Estimated by a model fitted to DFT

With estimated r²SCAN+rVV10, we obtain for ScB12(110) on a LaNi2(110) substrate a separation work of 4.4 J/m². Calculations on I41/amd Sn(110) on Fm-3m Pb(111) with estimated r²SCAN+rVV10 yield a separation work of 1.1 J/m². Calculations on Zn(0001) on MgB2(10−11) (aluminium diboride structure) with estimated r²SCAN+rVV10 (remark: this method has passed no lab check, and failed one on pairs that react) yield an ideal work of separation (W_sep) of 1.7 J/m². Calculations on TiN(100) on a GaP(100) substrate with estimated r²SCAN+rVV10 (remark: this method failed a lab check: work of separation) yield a separation work of 0.9 J/m². Calculations on MoSe2(0001) on a Pd3P2S8(0001) substrate with estimated r²SCAN+rVV10 yield a separation work of 0.1 J/m². With estimated r²SCAN+rVV10, we obtain for Ta3Al2C(110) on a Pd3Sn(110) substrate a separation work of 4.7 J/m². Calculations on Rb2HgO2(001) on a PtGeSe(010) substrate with estimated r²SCAN+rVV10 yield a separation work of 0.3 J/m². Calculations on P63/mmc MgMoN2(0001) on Cm ScAl3N4(010) [wurtzite (11-20)] with estimated r²SCAN+rVV10 yield a separation work of 2.3 J/m². Calculations on P-6m2 MoC(10-10) on R-3m NaYS2(10-11) with estimated r²SCAN+rVV10 (remark: this method failed a lab check: work of separation) yield a separation work of 0.5 J/m². With estimated r²SCAN+rVV10, we obtain for Co(0001) on top of VN(110) (rock salt structure) (remark: this method has passed no lab check, and failed one on pairs that react) an ideal work of separation (W_sep) of 3.7 J/m². With estimated r²SCAN+rVV10, we obtain for Mo(110) on a ScNiBi(110) substrate (remark: this method failed a lab check: work of separation) a separation work of 3.5 J/m². Calculations on Ni2B(211) on a tetragonal MoO2(100) substrate with estimated r²SCAN+rVV10 yield a separation work of 1.5 J/m². Calculations on Sc3InN(100) on a VN(100) substrate with estimated r²SCAN+rVV10 yield a separation work of 2.7 J/m². Calculations on Pnma Ir3Si4(100) on P63/mmc Sr(10-10) with estimated r²SCAN+rVV10 yield a separation work of 2.5 J/m². Calculations on Al(001) on top of MoB(112) (α-MoB structure) with estimated r²SCAN+rVV10 (remark: this method has passed no lab check, and failed one on pairs that react) yield an ideal work of separation (W_sep) of 3.1 J/m². Calculations on AgI(110) on a Sm2O2Te(102) substrate with estimated r²SCAN+rVV10 yield a separation work of 0.5 J/m².